Machine-learning estimates, not calculations

{"formula": "rutile TiO2", "sg": "P42/mnm", "case": "B on Ti's site next to F on O's site", "xc": "ML-predicted HSE", "pairing energy (positive = bound) for B_Ti′ + F_O• ⇌ (B_Ti–F_O)× [eV]": 0.31}